Surrogate-model predictions (not calculations)

CdIn₂GeN₄ (I-42m, no. 121) | ML-DFT (r2SCAN) | highest thickness coupling coefficient k_t²: 1.59 %
CaCo₃Ru₂ (P4/mmm, no. 123) | ML-DFT (r2SCAN) | atomic volume: 15.5 Å³ per atom